Cd1 Mn4 Se5 [I-4m2, no. 119] by ML-r2SCAN+rVV10 → conduction-band effective mass 0.32 m_e
Cl5 Cu1 Te1 [C2, no. 5] by ML-r2SCAN+U+rVV10 → conduction-band effective mass 1.43 m_e
Cl7 Na1 Pb3 [Cmcm, no. 63] by ML-r2SCAN+rVV10 → conduction-band effective mass 0.79 m_e
Ag2 Al1 Bi1 S4 [Pmn21, no. 31] by ML-r2SCAN → conduction-band effective mass 0.63 m_e
Ca1 Cl1 In1 O2 [P-1, no. 2] by ML-r2SCAN → conduction-band effective mass 0.44 m_e
Ac2 Co1 Ge1 O6 [R-3, no. 148] by ML-r2SCAN+U → conduction-band effective mass 4.2 m_e
ScTa3O9 [P-1] by ML-HSE06 with spin-orbit coupling where it matters, over all directions → conduction-band effective mass 1.15 m_e
C22H18N2O4 [P-1] by ML-r2SCAN+rVV10 → conduction-band effective mass 5.9 m_e